# Values estimated by a neural network (not calculations)

[ML-RPBE] Cs2Pd9Pt4Ir2Te30 (Cm), (001) surface: DFT-RPBE CO adsorption energy = -0.37 eV
[ML-r2SCAN] Dy2Sb3Co5 (C2/c, no. 15), (001) surface plane: energy of hydrogen adsorption with the regularized-restored SCAN (r²SCAN) functional = -0.87 eV
[ML-RPBE] Zr5GaSi3 (P63/mcm, no. 193), (10-10) surface plane: adsorption energy of atomic hydrogen at the GGA-RPBE level = -0.81 eV
[ML-RPBE] Fe4Cu5 (I4/mmm, no. 139), (116) surface plane: adsorption energy of atomic hydrogen at the GGA-RPBE level = -0.41 eV
[an ML model of the study of adsorption in HSE06 (starting from r2SCAN's structures)] CuCo2Bi (Fm-3m), (110) surface: H adsorption energy (HSE06) = -0.64 eV
[an ML model of the study of adsorption in HSE06+D4 (starting from r2SCAN's structures)] BeSi2S (R3m, no. 160), (01-18) surface plane: adsorption energy ΔE_F calculated with HSE06+D4 = -1.70 eV
[an ML model of the study of adsorption in HSE06 (starting from r2SCAN's structures)] CuAgZn2 (P4/mmm, no. 123), (001) surface plane: H adsorption energy (HSE06) = 0.16 eV
[ML-r2SCAN] Ni5Te4 (I4/m, no. 87), (121) surface plane: ΔE_CO* (r2SCAN) = -1.24 eV
[ML-r2SCAN] La2SnRh4Ge3 (P-4m2, no. 115), (112) surface plane: energy of hydrogen adsorption with the regularized-restored SCAN (r²SCAN) functional = -0.62 eV
[an ML model of the study of adsorption in HSE06+D4 (starting from r2SCAN's structures)] MnRh (Pm-3m), (110) surface: adsorption energy E_ads of CO calculated using HSE06 with the D4 dispersion correction = -2.18 eV
[an ML model of the study of adsorption in HSE06 (starting from r2SCAN's structures)] ZrRh7 (Fm-3m, no. 225), (111) surface plane: H adsorption energy (HSE06) = -0.93 eV
[ML-RPBE] Mn3AlH3 (Pm-3n, no. 223), (211) surface plane: adsorption energy of atomic hydrogen at the GGA-RPBE level = -0.12 eV
[an ML model of the study of adsorption in HSE06 (starting from r2SCAN's structures)] YPd2Sb (Fm-3m), (111) surface: H adsorption energy (HSE06) = -0.43 eV
[an ML model of the study of adsorption in HSE06 (starting from r2SCAN's structures)] HfBeSi (P63/mmc, no. 194), (11-20) surface plane: H adsorption energy (HSE06) = -1.26 eV
[ML-r2SCAN] Ce3TiN4 (P63mc, no. 186), (10-10) surface plane: energy of sulfur adsorption with the regularized-restored SCAN (r²SCAN) functional = -3.06 eV
[ML-RPBE] Ti2PSe2 (R-3m, no. 166), (0001) surface plane: adsorption energy of atomic nitrogen at the GGA-RPBE level = 1.91 eV
[ML-r2SCAN] As3Pd (P63/mmc, no. 194), (0001) surface plane: energy of oxygen adsorption with the regularized-restored SCAN (r²SCAN) functional = 0.82 eV
[an ML model of the study of adsorption in HSE06 (starting from r2SCAN+rVV10's structures)] InMnIr (Imma, no. 74), (121) surface plane: H adsorption energy (HSE06) = -0.69 eV
[an ML model of the study of adsorption in HSE06+D4 (starting from r2SCAN's structures)] CsMgPO4·6H2O (F-43m), (210) surface: adsorption energy E_ads of CO calculated using HSE06 with the D4 dispersion correction = -0.46 eV
[ML-RPBE] ordered Mg0.75Hg0.25Se (Pmn21, no. 31), (010) surface plane: adsorption energy of atomic hydrogen at the GGA-RPBE level = 1.21 eV
[ML-RPBE] La3MgV2Zn4Sn (Pmmn, no. 59), (100) surface plane: DFT-RPBE CO adsorption energy = -1.57 eV
[ML-r2SCAN] Pd3Te4 (Fd-3m), (331) surface: ΔE_CO* (r2SCAN) = -0.78 eV
[ML-r2SCAN] Ga2Ta5N3 (R-3m), (01-12) surface: energy of oxygen adsorption with the regularized-restored SCAN (r²SCAN) functional = -1.80 eV
[ML-r2SCAN] ZrNbSi6 (P63/mmc, no. 194), (0001) surface plane: ΔE_CH3* (r2SCAN) = 0.12 eV
[an ML model of the study of adsorption in HSE06+D4 (starting from r2SCAN's structures)] SrO (Fm-3m, no. 225), (100) surface plane: adsorption energy ΔE_F calculated with HSE06+D4 = 0.95 eV
[ML-r2SCAN] NbGa6Al5 (Immm, no. 71), (001) surface plane: energy of sulfur adsorption with the regularized-restored SCAN (r²SCAN) functional = -1.44 eV
[ML-RPBE] CdTiBi (P4/nmm, no. 129), (001) surface plane: adsorption energy of atomic hydrogen at the GGA-RPBE level = 0.40 eV
[an ML model of the study of adsorption in HSE06+D4 (starting from r2SCAN's structures)] Hf5Pt3 (P63/mcm, no. 193), (11-20) surface plane: adsorption energy E_ads of CO calculated using HSE06 with the D4 dispersion correction = -3.23 eV
[an ML model of the study of adsorption in HSE06 (starting from r2SCAN's structures)] SrGe2Al3 (C2/m), (20-1) surface: ΔE_ads(OH) at the HSE06 level = -1.50 eV
[ML-r2SCAN] Hf3Fe2Bi (Pnma, no. 62), (201) surface plane: energy of sulfur adsorption with the regularized-restored SCAN (r²SCAN) functional = -3.33 eV
[an ML model of the study of adsorption in HSE06 (starting from r2SCAN+rVV10's structures)] AgMg2GaO4 (I-42m, no. 121), (102) surface plane: ΔE_ads(CO) at the HSE06 level = -0.84 eV
[an ML model of the study of adsorption in HSE06+D4 (starting from r2SCAN+rVV10's structures)] Bi2Sn3Se6 (R-3m, no. 166), (10-11) surface plane: adsorption energy ΔE_H calculated with HSE06+D4 = 0.64 eV